Estimates, from a fitted model

ML-estimated bulk modulus K [GPa]:
MoFeGa | 197
Sm0.5Ce0.5Rh6Mg4 | 128
Nd0.98Eu0.02Mg3 | 40.7
LaHO2 | 78
Mo3Sb5.95Te1.05 | 112
NdRh2B2C0.98W0.02 | 198
Nb2Cr2O11 | 34.2
LiCeCr4O8 | 169
LaAs2H2CO8 | 50
V0.92Ru0.08HO2 | 128
CrIr | 267
TiNa2O3 | 65
YRuGa | 113
BiO | 72
Al2.01SiO4.3F1.7H0.43 (No. 62) | 153
Al0.24Fe0.76HO2 | 151